The numbers that follow are not calculations or measurements: all are machine-learned estimates of what the specified method would give. Some random noise has been added.

In the ML-estimated HSE06 description of a nearest-neighbor O(Ge)–V(Si) pair in zinc-blende Si₀.₅Ge₀.₅ (chemically ordered alloy), the binding energy of the complex (positive means attraction) for neutral defects is 1.67 eV.
Within the ML-estimated r²SCAN+rVV10 approximation, the relaxed adhesion energy (work per area to split the interface, minimized over which surface keeps the impurity) for B-ended aluminum diboride (0001) covered first with B at a coverage of 0.86 ML and then with cadmium (0001) (remark: this method has passed no lab check, and failed one on pairs that react) takes the value 0.8 J m⁻².
The ML-estimated HSE06 functional places the binding energy (neutral defects, energy cost of separating the pair) for an interstitial Ta atom adjacent to an interstitial vanadium atom in tetragonal germanium dioxide at 0.4 eV.
Estimated binding energy for neutral defects (positive if bound) for vanadium at an interstitial site neighboring a substitutional Fe impurity in Si (ML-estimated HSE06): 2.70 eV.
System: an O monovacancy next to an Au interstitial defect (V_O–Au_i) in tetragonal SrTiO3 (I4/mcm); functional: ML-estimated HSE06; pairing energy (neutral defects, energy released on pairing): 4.73 eV.
In the case of the dopant-decorated vacancy C2BiV in diamond cubic silicon (Fd-3m), the total association energy (energy released when the vacancy and all dopants come together, all species neutral) from ML-estimated HSE06 is 3.1 eV.
Within the ML-estimated r²SCAN+rVV10 approximation, the relaxed separation work for the molybdenum (110)/dimolybdenum carbide (101) interface after the addition of Cl at 13.0 atoms per nm² (remark: this method has passed no lab check, and failed one on pairs that react) takes the value 2.30 J m⁻².
Estimated impurity-modified work of separation for thallium (0001) on molybdenum diboride (01-12) with 1.25 ML of Zr between them (remark: this method has passed no lab check, and failed one on pairs that react) (ML-estimated r²SCAN+rVV10): 2.3 J m⁻².
For Hf on the Al site complexed with N on the O site in rhombohedral AlLaO3 (No. 167), the ML-estimated HSE06 binding energy (neutral pair from neutral constituents, positive means attraction) is 3.8 eV.
